According to ML-r2SCAN+rVV10, amorphous Al42Zn36Y22 oxynitride with 50% N (remark: a learned potential made the glass) has a Young's modulus E of 130 GPa.

At the ML-r2SCAN+rVV10 level, melt-quenched amorphous Ge<sub>60</sub>H<sub>17</sub>N<sub>13</sub>C<sub>10</sub> (2.254 g/cm3) (remark: a learned potential made the glass) shows a Young's modulus E of 101 GPa.

At the ML-r2SCAN+rVV10 level, melt-quenched amorphous Ge<sub>13</sub>Sb<sub>4</sub>Te<sub>60</sub>Se<sub>23</sub> (remark: a learned potential made the glass) shows a Young's modulus E of 18.0 GPa.

According to ML-r2SCAN+rVV10, amorphous C55Si35N10 at 2.118 g/cm³ (remark: a learned potential made the glass) has a Young's modulus E of 152 GPa.

According to ML-r2SCAN+rVV10, melt-quenched amorphous Sn<sub>18</sub>As<sub>19</sub>Te<sub>63</sub> (remark: a learned potential made the glass) has a Young's modulus E of 22.1 GPa.

At the ML-r2SCAN+rVV10 level, melt-quenched amorphous (ZnO)<sub>0.457</sub>(GeO<sub>2</sub>)<sub>0.396</sub>(SnO<sub>2</sub>)<sub>0.132</sub>(Ga<sub>2</sub>O<sub>3</sub>)<sub>0.015</sub> (remark: a learned potential made the glass) shows a Young's modulus E of 87 GPa.

At the ML-r2SCAN+rVV10 level, melt-quenched amorphous (SnO<sub>2</sub>)<sub>0.619</sub>(HfO<sub>2</sub>)<sub>0.276</sub>(Nb<sub>2</sub>O<sub>5</sub>)<sub>0.105</sub> (remark: a learned potential made the glass) shows a Young's modulus E of 123 GPa.

According to ML-r2SCAN+rVV10, amorphous Mg58Al27Bi15 oxide (remark: a learned potential made the glass) has a Young's modulus E of 108 GPa.

According to ML-r2SCAN+rVV10, amorphous Ti90Se10 oxide (remark: a learned potential made the glass) has a Young's modulus E of 108 GPa.

According to ML-r2SCAN+rVV10, melt-quenched amorphous (MgO)<sub>0.557</sub>(Ta<sub>2</sub>O<sub>5</sub>)<sub>0.266</sub>(ZrO<sub>2</sub>)<sub>0.177</sub> (remark: a learned potential made the glass) has a Young's modulus E of 116 GPa.

At the ML-r2SCAN+rVV10 level, melt-quenched amorphous (SiO<sub>2</sub>)<sub>0.71</sub>(BaO)<sub>0.16</sub>(TiO<sub>2</sub>)<sub>0.13</sub> (remark: a learned potential made the glass) shows a Young's modulus E of 58 GPa.

According to ML-r2SCAN+rVV10, amorphous Bi49Sb11Se40 (remark: a learned potential made the glass) has a Young's modulus E of 26.5 GPa.

According to ML-r2SCAN+rVV10, amorphous Ge33Si28Te39 (remark: a learned potential made the glass) has a Young's modulus E of 40.0 GPa.

According to ML-r²SCAN, a-Co<sub>63</sub>Y<sub>23</sub>Zr<sub>14</sub> (remark: a learned potential made the glass; the modulus is about 15% above a fully relaxed glass's) has a Young's modulus E of 81 GPa.

At the ML-r2SCAN+rVV10 level, amorphous Sn45Ga29Zn26 oxide (remark: a learned potential made the glass) shows a Young's modulus E of 120 GPa.

According to ML-r2SCAN+rVV10, amorphous Ca58Fe36Y6 oxynitride with 47% N (remark: a learned potential made the glass) has a Young's modulus E of 79 GPa.

At the ML-r²SCAN level, melt-quenched amorphous Ni<sub>63</sub>N<sub>37</sub> (remark: a learned potential made the glass; the modulus is about 15% above a fully relaxed glass's) shows a Young's modulus E of 107 GPa.

According to ML-r2SCAN+rVV10, amorphous Ge42Se46Te12 (remark: a learned potential made the glass) has a Young's modulus E of 23.6 GPa.

At the ML-r2SCAN+rVV10 level, a-La<sub>84</sub>C<sub>16</sub> (1.839 g/cm3) (remark: a learned potential made the glass) shows a Young's modulus E of 29.3 GPa.

At the ML-r2SCAN+rVV10 level, amorphous Al40B31Lu22Si7 oxide (remark: a learned potential made the glass) shows a Young's modulus E of 96 GPa.

According to ML-r2SCAN+rVV10, melt-quenched amorphous (SiO<sub>2</sub>)<sub>0.773</sub>(B<sub>2</sub>O<sub>3</sub>)<sub>0.135</sub>(Ta<sub>2</sub>O<sub>5</sub>)<sub>0.092</sub> (remark: a learned potential made the glass) has a Young's modulus E of 55 GPa.

According to ML-r2SCAN+rVV10, melt-quenched amorphous B<sub>65</sub>Si<sub>20</sub>N<sub>12</sub>H<sub>3</sub> (1.936 g/cm3) (remark: a learned potential made the glass) has a Young's modulus E of 139 GPa.

According to ML-r2SCAN+rVV10, melt-quenched amorphous (TiO<sub>2</sub>)<sub>0.734</sub>(Y<sub>2</sub>O<sub>3</sub>)<sub>0.266</sub> (remark: a learned potential made the glass) has a Young's modulus E of 121 GPa.

According to ML-r2SCAN+rVV10, melt-quenched amorphous Ge<sub>23</sub>Si<sub>15</sub>Te<sub>21</sub>Se<sub>41</sub> (remark: a learned potential made the glass) has a Young's modulus E of 18.9 GPa.

At the ML-r2SCAN+rVV10 level, melt-quenched amorphous Ge<sub>60</sub>P<sub>4</sub>Se<sub>30</sub>S<sub>6</sub> (remark: a learned potential made the glass) shows a Young's modulus E of 45.1 GPa.

At the ML-r2SCAN+rVV10 level, amorphous C45Si37H18 at 2.447 g/cm³ (remark: a learned potential made the glass) shows a Young's modulus E of 218 GPa.

At the ML-r2SCAN+rVV10 level, amorphous P60Si40 oxide (remark: a learned potential made the glass) shows a Young's modulus E of 56 GPa.

According to ML-r2SCAN+rVV10, amorphous Al71Mg29 oxynitride with 17% N (remark: a learned potential made the glass) has a Young's modulus E of 154 GPa.

At the ML-r2SCAN+rVV10 level, melt-quenched amorphous H<sub>52</sub>B<sub>48</sub> (2.033 g/cm3) (remark: a learned potential made the glass) shows a Young's modulus E of 221 GPa.

According to ML-r2SCAN+rVV10, amorphous Ta69Nb22Ti9 oxide (remark: a learned potential made the glass) has a Young's modulus E of 87 GPa.

At the ML-r2SCAN+rVV10 level, amorphous Ge46Ti33La21 oxide (remark: a learned potential made the glass) shows a Young's modulus E of 81 GPa.

At the ML-r²SCAN level, melt-quenched amorphous Hf<sub>65</sub>P<sub>9</sub>N<sub>26</sub> (remark: a learned potential made the glass; the modulus is about 15% above a fully relaxed glass's) shows a Young's modulus E of 169 GPa.